Machine-learning estimates, not calculations

Calculations on the -5 state of the Y_Hf-V_Hf pair in HfO2 (polar orthorhombic) with ML-estimated r2SCAN yield a migration barrier of 2.89 eV.